Surrogate-model predictions

Crystal & Functional & Remark & Work of separation [J/m²] \\
\hline
tetragonal TiAl(001) on top of orthorhombic GdScO₃(001) & ML-predicted r2SCAN+rVV10 & this method failed a lab check: work of separation & 2.7 \\
tetragonal BPO₄(100) on top of cubic KCl(100) & ML-predicted r2SCAN+rVV10 & - & 0.21 \\
monoclinic BiVO₄(111̄) on top of orthorhombic Ca₂Si(100) & ML-predicted r2SCAN+rVV10 & - & 1.7 \\
tetragonal CoPt(001) on top of orthorhombic La₃TaO₇(100) & ML-predicted r2SCAN+rVV10 & this method failed a lab check: work of separation & 0.75 \\
Pm-3m Ti3AlN(100) on I-43d Cu15Si4(100) & ML-predicted r2SCAN+rVV10 & - & 3.11 \\
Im-3m W(110) on I4/mmm Ba4As2O(001) & ML-predicted r2SCAN+rVV10 & this method failed a lab check: work of separation & 1.48 \\
I4/mmm VNi3(001) on I41/amd MoB(001) & ML-predicted r2SCAN+rVV10 & - & 5.86 \\
P6/mmm HfB2(10-11) on Fm-3m HfO2(111) & ML-predicted r2SCAN+rVV10 & this method failed a lab check: work of separation & 1.43 \\
cubic HoRh(110) on top of rhombohedral BaGeF₆(101̄0) & ML-predicted r2SCAN+rVV10 & this method failed a lab check: work of separation & 1.24 \\
orthorhombic V₃B₄(001) on top of cubic PrB₆(111) & ML-predicted r2SCAN+rVV10 & - & 3.25 \\
cubic Th(111) on top of monoclinic TaSe₃(101̄) & ML-predicted r2SCAN+rVV10 & - & 2.18 \\
Pt3Sn(111) on WO2(100) (tugarinovite structure) & ML-predicted r2SCAN+rVV10 & this method has passed no lab check, and failed one on pairs that react & 1.9 \\
R-3 La4Ti3O12(0001) on P63/mmc Zr2N2S(0001) & ML-predicted r2SCAN+rVV10 & - & 1.01 \\
orthorhombic MoGe₂(101) on top of tetragonal MoO₂(001) & ML-predicted r2SCAN+rVV10 & - & 2.06 \\
I4/m Nb5Se4(110) on P63mc CuI(11-20) & ML-predicted r2SCAN+rVV10 & this method failed a lab check: work of separation & 0.42 \\
cubic Cu₁₅Si₄(110) on top of cubic ZnSe(110) & ML-predicted r2SCAN+rVV10 & this method failed a lab check: work of separation & 1.06 \\